# Predictions of a model fitted to DFT for known or invented materials

We ran ML-r2SCAN+rVV10 on tetragonal TiGa3 (001) deposited on rhombohedral La2GeI2 (0001) (remark: this method failed a lab check) and found that its work of separation is 0.4 J/m2.
We ran ML-r²SCAN on La6RhSe5 in C2/m and found that its bare plasma frequency ω_pl is 1.8 eV.
When the Ag2WS4 homobilayer is calculated with ML-r2SCAN+rVV10 (remark: this method failed a lab check), the work of separation is 0.23 J/m2.
When Ca2Ga6STe5Zn in P4/mmm, No. 123 is calculated with ML-r2SCAN+rVV10, the E_f is -0.6 eV atom⁻¹.
We ran ML-r²SCAN on O4SSi in I-4, No. 82 and found that its effective mass of holes is 7 m_0.
When a film of rhombohedral BiFeO3 (11-20) on rhombohedral Bi2Te3 (0001) is calculated with ML-r2SCAN+rVV10 with HSE06 band edges, the valence band offset ΔE_v (positive if lower in Bi2Te3) is -1.5 eV.
When LaMg2Y2Zn6 in P-6m2, No. 187 is calculated with ML-r²SCAN, the bulk modulus B_0 is 62 GPa.
We ran ML-r2SCAN+rVV10 on amorphous As37Ge23Se18Te22 (remark: a learned potential made the glass) and found that its energy of formation ΔE_f is 0.0 eV atom⁻¹.